| crystal | functional | remark | unrelaxed W$_{sep}$ [J m⁻²] |
|---|---|---|---|
| Os$_{3}$Y on an amorphous HfO$_{2}$ substrate, interfacial oxygen 4.5 nm⁻² | ML-r2SCAN meta-GGA | a learned potential made the glass | 3.38 |
| crystalline Cu on an amorphous ZrO$_{2}$ substrate | ML-r2SCAN meta-GGA | a learned potential made the glass | 0.84 |
| SbSr on amorphous ZrO2 | ML-r2SCAN meta-GGA | a learned potential made the glass | 1.87 |
| crystalline Pd on an amorphous HfO$_{2}$ substrate, interfacial oxygen 4.5 nm⁻² | ML-r2SCAN meta-GGA | a learned potential made the glass | 1.87 |
| crystalline ScTaN$_{2}$ on an amorphous HfO$_{2}$ substrate | ML-r2SCAN meta-GGA | a learned potential made the glass | 2.25 |
| largely disordered AlCa on an amorphous ZrO$_{2}$ substrate | ML-r2SCAN meta-GGA | a learned potential made the glass | 3.15 |
| Sr on an amorphous SiO$_{2}$ substrate | ML-r2SCAN meta-GGA | a learned potential made the glass | 3.20 |
| crystalline MoHfC2 on amorphous HfO2 with 7 O/nm² between them | ML-r2SCAN meta-GGA | a learned potential made the glass | 2.99 |
| Fe3Ti on amorphous HfSiO4 with 2 O/nm² between them | ML-r2SCAN meta-GGA | a learned potential made the glass | 2.19 |
| largely disordered Mo3Sb on amorphous Al2O3 with 7 O/nm² between them | ML-r2SCAN meta-GGA | a learned potential made the glass | 1.85 |
| crystalline Zr$_{3}$PtN$_{4}$ on an amorphous HfO$_{2}$ substrate, interfacial oxygen 4.5 nm⁻² | ML-r2SCAN meta-GGA | a learned potential made the glass | 4.67 |
| crystalline RuW on an amorphous HfO$_{2}$ substrate, interfacial oxygen 2 nm⁻² | ML-r2SCAN meta-GGA | a learned potential made the glass | 2.72 |
| AuOs on an amorphous ZrO$_{2}$ substrate | ML-r2SCAN meta-GGA | a learned potential made the glass | 0.65 |
| crystalline Ti$_{3}$HfC$_{4}$ on an amorphous HfSiO$_{4}$ substrate | ML-r2SCAN meta-GGA | a learned potential made the glass | 1.15 |
| largely disordered HfPt on amorphous ZrO2 | ML-r2SCAN meta-GGA | a learned potential made the glass | 4.46 |
| HfSn on an amorphous HfO$_{2}$ substrate | ML-r2SCAN meta-GGA | a learned potential made the glass | 1.85 |
| MgZr on amorphous HfO2 with 7 O/nm² between them | ML-r2SCAN meta-GGA | a learned potential made the glass | 3.22 |
| AuCu on an amorphous HfO$_{2}$ substrate | ML-r2SCAN meta-GGA | a learned potential made the glass | 0.93 |
| BiTa on an amorphous ZrO$_{2}$ substrate | ML-r2SCAN meta-GGA | a learned potential made the glass | 0.30 |
| BeRu on an amorphous HfO$_{2}$ substrate, interfacial oxygen 7 nm⁻² | ML-r2SCAN meta-GGA | a learned potential made the glass | 3.54 |
| Nb3Mg on amorphous Al2O3 | ML-r2SCAN meta-GGA | a learned potential made the glass | 1.95 |
| Hf$_{3}$Lu on an amorphous SiO$_{2}$ substrate | ML-r2SCAN meta-GGA | a learned potential made the glass | 3.29 |
| Os3Ti on amorphous HfO2 | ML-r2SCAN meta-GGA | a learned potential made the glass | 3.09 |
| Sr$_{3}$Co on an amorphous Al$_{2}$O$_{3}$ substrate, interfacial oxygen 2 nm⁻² | ML-r2SCAN meta-GGA | a learned potential made the glass | 2.47 |
| Ba$_{3}$W on an amorphous HfSiO$_{4}$ substrate | ML-r2SCAN meta-GGA | a learned potential made the glass | 2.56 |
| largely disordered La on an amorphous SiO$_{2}$ substrate | ML-r2SCAN meta-GGA | a learned potential made the glass | 3.40 |
| crystalline Nb$_{3}$Ru on an amorphous HfSiO$_{4}$ substrate | ML-r2SCAN meta-GGA | a learned potential made the glass | 2.16 |
| Tl$_{3}$Pb on an amorphous Al$_{2}$O$_{3}$ substrate | ML-r2SCAN meta-GGA | a learned potential made the glass | 0.28 |
| NiCo on an amorphous ZrO$_{2}$ substrate | ML-r2SCAN meta-GGA | a learned potential made the glass | 1.98 |
| In$_{3}$Pd on an amorphous Al$_{2}$O$_{3}$ substrate | ML-r2SCAN meta-GGA | a learned potential made the glass | 0.41 |
| crystalline MoTa on amorphous HfO2 | ML-r2SCAN meta-GGA | a learned potential made the glass | 2.89 |
| SbTi on an amorphous ZrO$_{2}$ substrate, interfacial oxygen 2 nm⁻² | ML-r2SCAN meta-GGA | a learned potential made the glass | 2.67 |